Calculated results with some random noise added

compound & symmetry & case & functional & binding energy (positive if they attract) (Fermi level at the conduction band's bottom) [eV] \\
\hline
InGaZnO4 & P2/m & W_In-V_Zn pair, an ordered alloy & approximate HSE06 & 1.49 \\